Estimates, from a fitted model

Columns: ML-estimated band gap [eV]; ML-estimated shear modulus [GPa]
MgTi2(AsO5)2: 3.2 58
LaSbSe4: 1.2 19
Fe(IO3)2: 2.3 23
Cd4GeS6Co0.0015Ni0.0035: 2.5 19
Pr0.8Fe0.2C5O5: 3.3 15
BaS0.95Se0.05: 3.7 26
LiGa0.95Nd0.05Te2: 2.0 12
NaSe2Y: 3.2 26